Machine-learning estimates, not calculations

When TiN(001) on YSi(111) (CrB structure) is calculated with ML-r2SCAN+rVV10 (remark: this method has passed no lab check, and failed one on pairs that react), the interfacial cleavage energy is 1.24 J/m².